ML estimates for known or invented materials (not first-principles results).

ML-DFT-r2SCAN predicts that Hf2Ni on ZnS(110) has an interface energy E_int of -0.28 J m-2. ML-DFT-r2SCAN predicts that Ti2Ga3 on top of AlP (110) has an interface energy E_int of 0.90 J m-2. ML-r²SCAN+rVV10 gives a-Al0.39Hf0.36Ta0.25O1.93 (remark: a learned potential made the glass) a Young's modulus of 135 GPa. ML-DFT-HSE06 gives a-Ge0.24Sb0.27Te0.49 (remark: a learned potential made the glass) an estimated bandgap without tail states of 1.18 eV.